These calculated values have been blurred a little, so none is exact

1. α-quartz SiO2 (P3221, #154), interstitial fluorine complexed with hafnium incorporated on the silicon sublattice: approximate hybrid DFT (HSE06) (remark: Hf_Si–F_i can rearrange into a lower defect; F_i can rearrange into a lower defect) E_bind for (Hf_Si-F_i)⁻ from Hf_Si⁰ + F_i⁻ (positive means attraction) 0.91 eV
2. 2H-MoS2 (P63/mmc), P on S's site next to P on S's site: approximate hybrid DFT (HSE06) (remark: P_S–P_S(0) has its parts in two layers) E_bind for (P_S-P_S)⁰ from P_S⁻ + P_S⁻ + 2 h⁺ (positive means attraction) 0.53 eV
3. zinc-blende CdTe (F-43m), vacancy of Te next to interstitial H: approximate hybrid DFT (HSE06) E_bind for neutral pair from neutral constituents (positive means attraction) 1.46 eV
4. rutile GeO2, germanium-site vacancy complexed with antimony incorporated on the germanium sublattice: approximate hybrid DFT (HSE06) (remark: v_Ge can rearrange into a lower defect) E_bind for (Sb_Ge-V_Ge)²⁻ from Sb_Ge⁺ + V_Ge³⁻ (positive means attraction) 1.65 eV
5. ferroelectric orthorhombic HfO2, lanthanum incorporated on the hafnium sublattice complexed with aluminum incorporated on the hafnium sublattice: approximate hybrid DFT (HSE06) (remark: the host may rearrange around Al_Hf–La_Hf(0)) E_bind for neutral pair from neutral constituents (positive means attraction) 1.95 eV
6. theta-Al2O3 (C2/m, #12), magnesium incorporated on the aluminum sublattice complexed with magnesium incorporated on the aluminum sublattice: approximate hybrid DFT (HSE06) E_bind for (Mg_Al-Mg_Al)⁻ from Mg_Al⁻ + Mg_Al⁰ (positive means attraction) -0.21 eV
7. C (Fd-3m), B on C's site next to interstitial H: approximate hybrid DFT (HSE06) E_bind for (B_C-H_i)⁻ from B_C⁻ + H_i⁰ (positive means attraction) -0.43 eV
8. ordered Hf0.5Zr0.5O2 (Pc, #7), titanium incorporated on the hafnium sublattice complexed with fluorine incorporated on the oxygen sublattice, an ordered alloy: approximate hybrid DFT (HSE06) E_bind for (F_O-Ti_Hf)⁻ from F_O⁺ + Ti_Hf²⁻ (positive means attraction) 0.97 eV
9. diamond cubic Si, interstitial fluorine complexed with interstitial fluorine: approximate hybrid DFT (HSE06) E_bind for neutral pair from neutral constituents (positive means attraction) 2.14 eV
10. h-BN (P63/mmc), Be on B's site next to N on B's site: approximate hybrid DFT (HSE06) E_bind for (Be_B-N_B)⁰ from Be_B⁻ + N_B⁺ (positive means attraction) 1.34 eV
11. wurtzite GaN (P63mc), Si on Ga's site next to Si on Ga's site: approximate hybrid DFT (HSE06) E_bind for Fermi level at the valence band maximum (positive means attraction) -0.58 eV
12. 2H-AlN, nitrogen-site vacancy complexed with silicon incorporated on the aluminum sublattice: approximate hybrid DFT (HSE06) E_bind for (Si_Al-V_N)²⁺ from Si_Al⁺ + V_N⁺ (positive means attraction) -1.02 eV